KScO(CO3) (P-62m, No. 189), (10-10) surface / ML-r2SCAN+rVV10 / surface energy γ 0.79 J m-2